Estimated by a model fitted to DFT

estimated DFT-HSE06 predicts that interstitial F next to interstitial N in CaF2 [Fm-3m] has a binding energy (positive if they attract) (F_i(-1) + N_i(+1) → F_i–N_i(0)) of 1.2 eV. surrogate DFT-HSE06 gives a substitutional I impurity at the O site adjacent to an interstitial H atom in α-quartz silicon(IV) oxide a binding energy (positive if they attract) (Fermi level at mid-gap) of -0.02 eV. ML-predicted DFT-HSE06 predicts that a substitutional C impurity at the Te site adjacent to an interstitial Cu atom in cadmium(II) telluride has a binding energy (positive if they attract) (C_Te(0) + Cu_i(+1) → C_Te–Cu_i(+1)) of 0.46 eV. ML-predicted DFT-HSE06 gives a substitutional Cu impurity at the Zn site adjacent to an interstitial Co atom in zinc monoxide a binding energy (positive if they attract) (Cu_Zn(0) + Co_i(+3) → Cu_Zn–Co_i(+3)) of 0.43 eV. ML-predicted DFT-HSE06 predicts that antisite Hf on the O sublattice adjacent to an interstitial N atom in m-hafnium(IV) oxide has a binding energy (positive if they attract) (Hf_O(0) + N_i(-1) → Hf_O–N_i(-1)) of 3.15 eV. estimated DFT-HSE06 predicts that Sn on Ga's site next to interstitial Cu in β-Ga2O3 [C2/m] has a binding energy (positive if they attract) (Fermi level at the conduction band's bottom) of 0.8 eV. ML-estimated DFT-HSE06 predicts that a substitutional W impurity at the Zr site adjacent to an interstitial F atom in monoclinic zirconium(IV) oxide [P21/c] has a binding energy (positive if they attract) (W_Zr(+2) + F_i(0) → W_Zr–F_i(+2)) of -0.01 eV. surrogate DFT-HSE06 gives a substitutional Sn atom adjacent to an interstitial Fe atom in germanium a binding energy (positive if they attract) (Sn_Ge(0) + Fe_i(0) → Sn_Ge–Fe_i(0)) of 0 eV. ML-DFT-HSE06 gives Ga on Zr's site next to Zn on Zr's site in HfZrO4 [Pc] (an ordered alloy) a binding energy (positive if they attract) (between neutral defects) of 0.93 eV. ML-DFT-HSE06 gives a substitutional La impurity at the Hf site adjacent to a substitutional Mg impurity at the Si site in hafnon (hafnium(IV) silicate) a binding energy (positive if they attract) (between neutral defects) of 0.94 eV. estimated DFT-HSE06 predicts that a substitutional Pt atom adjacent to an interstitial N atom in elemental silicon has a binding energy (positive if they attract) (between neutral defects) of 1.47 eV. surrogate DFT-HSE06 gives a substitutional Ag impurity at the Al site adjacent to a substitutional Hf impurity at the Al site in sapphire (aluminum(III) oxide) a binding energy (positive if they attract) (between neutral defects) of 6.34 eV. ML-DFT-HSE06 gives a substitutional Be impurity at the Al site adjacent to a substitutional Ni impurity at the Al site in aluminium nitride a binding energy (positive if they attract) (Be_Al(-1) + Ni_Al(0) → Be_Al–Ni_Al(-1)) of 0.2 eV. ML-estimated DFT-HSE06 predicts that a substitutional Sn impurity at the C site adjacent to a C vacancy in 4H-carborundum has a binding energy (positive if they attract) (between neutral defects) of 2.41 eV. estimated DFT-HSE06 predicts that a substitutional Mg impurity at the Sn site adjacent to a substitutional Na impurity at the Sn site in rutile tin(IV) oxide [P42/mnm] has a binding energy (positive if they attract) (Fermi level at mid-gap) of 0.93 eV. estimated DFT-HSE06 gives a substitutional Cl impurity at the P site adjacent to a substitutional Sn impurity at the Ga site in gallium monophosphide a binding energy (positive if they attract) (Cl_P(0) + Sn_Ga(+1) → Cl_P–Sn_Ga(+1)) of 0.56 eV.